Learned estimates of DFT results for known or invented materials:

[ML-r2SCAN+rVV10] TlRe3O4Cl2 in Pnma, no. 62: formation energy = -1.32 eV per atom
[ML-r²SCAN] a-In–Mo (77 at.% In and 23 at.% Mo, density 2.072 g/cm³) (remark: a learned potential made the glass): static dielectric constant = 20.5
[ML-HSE06 + spin-orbit coupling] Al0.5Ga0.5As0.5P0.5/ZnSe1−xTex (x = 0.3125) interface on a (110) GaAs substrate (remark: this method failed a lab check): hole barrier from the first layer into the second = -0.01 eV
[ML-r2SCAN+rVV10] non-crystalline HfTaBaOx (Hf:Ta:Ba = 64:28:8) (remark: a learned potential made the glass): density = 8.63 g/cm³
[ML-r2SCAN+U] Cs4CdNi3F12 in R-3m, no. 166: electron effective mass = 11.0 electron masses
[ML-HSE] Li16AtI3Br8Cl4 in P21/c, no. 14: predicted band gap = 5.11 eV
[ML-GGA-PBEsol] Cs16Te5Se15 in P-3m1: shear modulus = 5.8 GPa
[ML-r2SCAN+rVV10 on a learned potential's paths] Sn3N4 in P21/c, no. 14, migration of the nitrogen vacancy, ion charge: -2, path: the easiest: migration barrier = 1.53 eV